Approximate values from a learned model for real and hypothetical materials (not simulated directly):

With ML-r2SCAN+rVV10 with HSE06 band edges, we obtain for the interface between Cu3Au(111) and zirconia(001) (tetragonal zirconia type) a ΦBn of 1.2 eV.
Calculations on the interface between CuAu(101) and monoclinic tungsten trioxide-structured tungsten trioxide (001) with ML-r2SCAN+rVV10 with HSE06 band edges yield a ΦBn of 0.3 eV.
Calculations on the interface between silver(111) and rock salt-structured sodium fluoride (001) with ML-r2SCAN+rVV10 with HSE06 band edges yield a ΦBn of 4.2 eV.
Calculations on La(001) on AlF3(11−20) (rhombohedral trifluoride structure) with ML-r2SCAN+rVV10 with HSE06 band edges yield a ΦBn of 2.2 eV.
With ML-r2SCAN+rVV10 with HSE06 band edges, we obtain for the interface between gold(001) and germanium dioxide (101) (rutile type) a ΦBn of 0.6 eV.
With ML-r2SCAN+rVV10 with HSE06 band edges, we obtain for the interface between zirconium(0001) and scheelite-structured strontium molybdate (001) a ΦBn of 0.7 eV.
With ML-r2SCAN+rVV10 with HSE06 band edges, we obtain for the interface between iridium(111) and silicon carbide (10−10) (4H type) a ΦBn of 1.9 eV.
With ML-r2SCAN+rVV10 with HSE06 band edges, we obtain for the interface between Pt3Sn(111) and rock salt-structured barium oxide (001) a ΦBn of 1.7 eV.
With ML-r2SCAN+rVV10 with HSE06 band edges, we obtain for the interface between cerium(001) and zirconia(110) (polar orthorhombic hafnia type) a ΦBn of 1.1 eV.
Calculations on the interface between CuPd(110) and fluorite-structured ceria(110) with ML-r2SCAN+rVV10 with HSE06 band edges yield a ΦBn of 1.1 eV.
With ML-r2SCAN+rVV10 with HSE06 band edges, we obtain for Ni(111) on Y2Si2O7(111) (thortveitite structure) a ΦBn of 2.5 eV.
Calculations on Co(0001) on LiYF4(112) (scheelite structure) with ML-r2SCAN+rVV10 with HSE06 band edges yield a ΦBn of 4.2 eV.